According to ML-r2SCAN, trigonal HfCuAg3P4S13 in P3m1 has a r2SCAN high-frequency relative permittivity of 6.1.
At the ML-r2SCAN+U and HSE06 level, monoclinic SrHgFe(AsO4)2(O2) in P21 shows an ε_inf of 4.0.
According to ML-r2SCAN and r2SCAN+rVV10, Mg2Zn3Te4S in P-421m has an ε_inf of 6.2.
According to ML-HSE06, cubic ScVF6 in Fm-3m has an ε_inf of 2.2.
At the ML-r2SCAN and r2SCAN+rVV10 level, tetragonal HoAgS2 in P-421m shows an ε_inf of 6.9.
According to ML-HSE06, monoclinic Ca3V5O12 in C2/c has an ε_inf of 4.6.
According to ML-HSE06, hexagonal LiGeKO3 in P63 has an ε_inf of 2.6.
According to ML-HSE06, KAlBr4 in Pnma has an ε_inf of 2.7.